Estimates, from a fitted model

Al₀.₁₅In₀.₈₅CuGeSe₄ (space group No. 82) has a room-temperature ML-estimated band gap of 1.2 eV.
Li₂NaAs has a room-temperature ML-estimated lattice part of the thermal conductivity of 2.96 W/mK.
Ca₂.₉₅Fe₀.₀₅Al₂Si₃O₁₂H₀.₂₈ [No. 230] has a room-temperature ML-estimated thermal conductivity κ of 0.058 W/(cm K).
NaSn₀.₉₈Si₀.₀₂P has a room-temperature ML-estimated band gap of 1.3 eV.
Sr₃Se₃N₈F has a room-temperature ML-estimated band gap of 2.5 eV.
YbKTe₂O₈ has a room-temperature ML-estimated band gap of 2.5 eV.
Ba₃Yb₇O₁₅ has a room-temperature ML-estimated volume per atom of 14.6 Å³.
Rh₄P₅ has a room-temperature ML-estimated bulk modulus B of 176 GPa.